Values estimated by a neural network for possibly hypothetical materials (not first-principles results)

ML-HSE06 with spin–orbit coupling run on junction between Ga0.625In0.375As and ZnSe grown on InP(001) finished: predicted second layer's gap = 1.91 eV
ML-HSE06 with spin–orbit coupling run on junction between Zn0.4375Cd0.5625Se0.625Te0.375 and CdTe0.5Se0.5 grown on In0.5625Al0.4375Sb(001) finished: predicted second layer's gap = 1.08 eV
ML-HSE06 with spin–orbit coupling run on junction between Ge0.03125Si0.96875 and Ge grown on GaAs(001) finished: predicted second layer's gap = 0.71 eV
ML-HSE06 with spin–orbit coupling run on junction between Ge0.34375Si0.65625 and Ge0.25Si0.75 grown on Si(110) finished: predicted second layer's gap = 0.89 eV
ML-HSE06 with spin–orbit coupling run on junction between Al0.75In0.25N and InN grown on GaN(0001) finished: predicted second layer's gap = 0.75 eV
ML-HSE06 with spin–orbit coupling run on In0.625Al0.375As0.9375Sb0.0625/Al0.375Ga0.625As on GaAs(001) finished: predicted second layer's gap = 1.81 eV
ML-HSE06 with spin–orbit coupling run on junction between Ga0.625In0.375As and Al0.5Ga0.5As0.375Sb0.625 grown on GaAs(001) finished: predicted second layer's gap = 0.96 eV
ML-HSE06 with spin–orbit coupling run on junction between In0.875Al0.125P0.625Sb0.375 and In0.125Al0.75Ga0.125As0.75Sb0.25 grown on GaAs0.1Sb0.9(110) finished: predicted second layer's gap = 1.14 eV
ML-HSE06 with spin–orbit coupling run on Hg0.4375Zn0.5625S/MgS0.8125Se0.1875 on Si0.93Ge0.07(110) finished: predicted second layer's gap = 3.46 eV
ML-HSE06 with spin–orbit coupling run on junction between Zn0.75Hg0.25Se and Si grown on Ge(110) finished: predicted second layer's gap = 0.93 eV
ML-HSE06 with spin–orbit coupling run on AlAs0.375Sb0.625/In0.625Ga0.375As0.8125P0.1875 on InP(001) finished: predicted second layer's gap = 0.70 eV
ML-HSE06 with spin–orbit coupling run on junction between Zn0.9375Hg0.0625Te and GaSb grown on ZnTe(001) finished: predicted second layer's gap = 0.622 eV